a-SiO<sub>2</sub>/(Sm,V)O<sub>x</sub>/a-HfO<sub>2</sub> (Sm:V = 50:50 in the interlayer) by ML-r2SCAN (remark: a learned potential made the glass; this method failed a lab check; the HfO2 is largely crystalline) -> threshold shift -0.29 V
intermetallic AcCuAl (space group No. 62) by ML-r2SCAN -> bulk modulus 57 GPa
C<sub>21</sub>H<sub>13</sub>PtF<sub>2</sub>N<sub>2</sub>S (space group No. 2) by ML-r2SCAN+rVV10 -> electron effective mass 5 electron masses
Sc<sub>4</sub>Nb<sub>5</sub>P<sub>4</sub>N<sub>5</sub> (space group No. 115) by ML-r2SCAN -> bulk modulus 197 GPa
intermetallic Ta<sub>2</sub>NbIr (space group No. 225) by ML-r2SCAN -> formation energy -0.5 eV per atom
amorphous H32C41Si13O14 at 2.284 g/cm³ by ML-r2SCAN (remark: a learned potential made the glass) -> static dielectric constant 6.5
YRh<sub>2</sub>/H-terminated diamond(001) contact by ML-r2SCAN -> interface energy 1.8 J/m²
Cs2YNpSe4 (space group P2/m) by ML-r2SCAN+rVV10 -> hole mass 0.9 m_e
Y<sub>3</sub>Ru–a-Al<sub>2</sub>O<sub>3</sub> interface by ML-r2SCAN (remark: a learned potential made the glass; this method failed a lab check) -> effective work function 3.4 eV
MgRuBr<sub>6</sub> (magnesium ruthenium bromide) (space group No. 5) by ML-r2SCAN -> shear modulus 7 GPa
GeOsS (space group No. 31) by ML-HSE06 -> electronic permittivity 14
Al<sub>2</sub>Ge<sub>2</sub>O<sub>7</sub> (space group No. 14) by ML-r2SCAN -> electron effective mass 0.4 electron masses